# Neural-network predictions for real and hypothetical materials

With ML-r2SCAN+rVV10, we obtain for PdOClF in Imm2 an effective hole mass of 1.19 mₑ.
With ML-r2SCAN meta-GGA, we obtain for NaRhS2 in R-3m an effective hole mass of 1.78 mₑ.
Calculations on RbI·2H2O in P-1 with ML-r2SCAN+rVV10 yield an effective hole mass of 5.0 mₑ.
With ML-r2SCAN+rVV10, we obtain for NaLaOSe in R3m an effective hole mass of 1.55 mₑ.
Calculations on RbCaVO4 in P2_1/m with ML-r2SCAN+U yield an effective hole mass of 6.3 mₑ.
Calculations on C4H6N2O4Ge in P-1 with ML-r2SCAN+rVV10 yield an effective hole mass of 7.1 mₑ.
Calculations on ordered AgInTe0.5S1.5 in C2 with ML-HSE06 with spin-orbit coupling where it matters, averaged at 300 K, over all directions yield an average effective mass of holes with the HSE06 hybrid functional of 0.68 mₑ.
Calculations on diyttrium trisulfate (Y2(SO4)3) in C2/c with ML-r2SCAN meta-GGA yield an effective hole mass of 13.4 mₑ.